Machine-learning estimates for possibly hypothetical materials (not first-principles results):

ML-r2SCAN shifted to the HSE06 gap gives Na2HgCr2O8 [P-1] an onset of direct absorption at 1 per μm of 3.60 eV.

ML-r2SCAN shifted to the HSE06 gap predicts that triclinic NbSbO$_4$ [P$\bar{1}$] has an onset of direct absorption at 1 per μm of 3.67 eV.

ML-r2SCAN+rVV10 shifted to the HSE06 gap gives Al12H32N2O9 [C2] an onset of direct absorption at 1 per μm of 5.87 eV.

ML-r2SCAN shifted to the HSE06 gap gives Ba2La4CuPdO10 [Cmmm] an onset of direct absorption at 1 per μm of 3.77 eV.

ML-r2SCAN+rVV10 shifted to the HSE06 gap predicts that Y2SnSiTe6 [Cmc21] has an onset of direct absorption at 1 per μm of 1.47 eV.

ML-r2SCAN shifted to the HSE06 gap gives Ba2Sr3Zr3Sn2O15 [Pmmm] an onset of direct absorption at 1 per μm of 5.74 eV.

ML-r2SCAN+rVV10 shifted to the HSE06 gap predicts that orthorhombic C$_5$Rb$_4$BrNO$_3$ [Pna2$_1$] has an onset of direct absorption at 1 per μm of 4.92 eV.

ML-r2SCAN shifted to the HSE06 gap gives tetragonal La$_5$Si$_2$GaO$_{13}$ [I4$_1$/a] an onset of direct absorption at 1 per μm of 6.15 eV.

ML-r2SCAN+rVV10 shifted to the HSE06 gap predicts that monoclinic SnTiRbAsO$_6$ [P2/c] has an onset of direct absorption at 1 per μm of 4.23 eV.

ML-r2SCAN+rVV10 shifted to the HSE06 gap gives monoclinic AuLa$_2$Rb$_3$S$_4$ [P2$_1$/c] an onset of direct absorption at 1 per μm of 1.91 eV.

ML-r2SCAN shifted to the HSE06 gap gives BaSr(BO3)F [Cm] an onset of direct absorption at 1 per μm of 6.26 eV.

ML-r2SCAN+rVV10 shifted to the HSE06 gap gives KCuBiS3 [C2/m] an onset of direct absorption at 1 per μm of 1.12 eV.

ML-r2SCAN+U shifted to the HSE06 gap gives triclinic MgCo$_5$P$_8$O$_{28}$ [P$\bar{1}$] an onset of direct absorption at 1 per μm of 1.66 eV.

ML-r2SCAN+U+rVV10 shifted to the HSE06 gap gives monoclinic MoK$_3$Cl$_6$ [P2$_1$/c] an onset of direct absorption at 1 per μm of 4.22 eV.

ML-r2SCAN shifted to the HSE06 gap gives monoclinic CdNa$_2$KF$_8$ [P2/m] an onset of direct absorption at 1 per μm of 3.15 eV.

ML-r2SCAN+rVV10 shifted to the HSE06 gap gives monoclinic Zr$_3$Mn$_2$Te$_8$ [C2/m] an onset of direct absorption at 1 per μm of 0.77 eV.

ML-r2SCAN+rVV10 shifted to the HSE06 gap predicts that C5H6N3LiO7 [P21/m] has an onset of direct absorption at 1 per μm of 3.82 eV.

ML-r2SCAN+rVV10 shifted to the HSE06 gap gives SiOBrI [Imm2] an onset of direct absorption at 1 per μm of 5.04 eV.

ML-r2SCAN+U shifted to the HSE06 gap gives GaFe7O4F13 [C2] an onset of direct absorption at 1 per μm of 1.91 eV.

ML-r2SCAN shifted to the HSE06 gap+SOC predicts that HgZn4Te5 [P3m1] has an onset of direct absorption at 1 per μm of 1.32 eV.

ML-r2SCAN shifted to the HSE06 gap predicts that tetragonal Mg$_2$SeF$_2$ [I4/mmm] has an onset of direct absorption at 1 per μm of 4.14 eV.

ML-r2SCAN shifted to the HSE06 gap predicts that tetragonal MnAgKSe$_2$ [I$\bar{4}$m2] has an onset of direct absorption at 1 per μm of 2.26 eV.

ML-r2SCAN+rVV10 shifted to the HSE06 gap gives tetragonal Na$_5$S$_3$ [I4/m] an onset of direct absorption at 1 per μm of 2.95 eV.

ML-r2SCAN+rVV10 shifted to the HSE06 gap predicts that triclinic S$_{30}$H$_{16}$N$_4$ [P$\bar{1}$] has an onset of direct absorption at 1 per μm of 3.49 eV.

ML-r2SCAN+rVV10 shifted to the HSE06 gap predicts that K2ZnSnSe4 [Fddd] has an onset of direct absorption at 1 per μm of 2.72 eV.

ML-r2SCAN+rVV10 shifted to the HSE06 gap predicts that triclinic C$_{13}$H$_{15}$NO$_4$ [P$\bar{1}$] has an onset of direct absorption at 1 per μm of 3.60 eV.

ML-r2SCAN+U shifted to the HSE06 gap gives KLa(CO3)2 [C2/c] an onset of direct absorption at 1 per μm of 6.68 eV.

ML-r2SCAN+rVV10 shifted to the HSE06 gap predicts that trigonal HgRbH$_3$ [P3$_1$21] has an onset of direct absorption at 1 per μm of 3.50 eV.

ML-r2SCAN shifted to the HSE06 gap+SOC gives tetragonal BeLiCsPo$_2$ [I$\bar{4}$m2] an onset of direct absorption at 1 per μm of 1.76 eV.

ML-r2SCAN+U shifted to the HSE06 gap predicts that monoclinic W$_3$Ni$_5$Mg$_6$Ca$_8$O$_{30}$ [P2$_1$/c] has an onset of direct absorption at 1 per μm of 1.50 eV.

ML-r2SCAN+rVV10 shifted to the HSE06 gap predicts that monoclinic TiSc$_2$K$_3$S$_6$ [C2/m] has an onset of direct absorption at 1 per μm of 2.22 eV.

ML-r2SCAN+rVV10 shifted to the HSE06 gap gives orthorhombic Ag$_2$KBr$_3$ [Pmmn] an onset of direct absorption at 1 per μm of 3.60 eV.